At the ML-r2SCANh level, La₂CdSiTe₃S [No. 8] shows a static εr of 18.